Estimates from a network trained on simulations for possibly hypothetical materials

- a-Se0.6Ge0.21S0.19: ML-r2SCAN (remark: a learned potential made the glass) low-frequency dielectric constant 7.0
- Pd3V (I4/mmm, No. 139), point defect v_V (q = 0), in the vanadium-rich limit: ML-r2SCAN formation enthalpy 2.2 eV